# Approximate values from a learned model for known or invented materials (not first-principles results)

[ML-r2SCAN with HSE06 band edges] Au5Sn/diamond (111) Schottky junction (remark: this method failed a lab check): Φ_Bn = 4.05 eV
[ML-r2SCAN with HSE06 band edges] Mg2Y/CdSe (0001) Schottky junction (remark: this method failed a lab check): Φ_Bn = -0.57 eV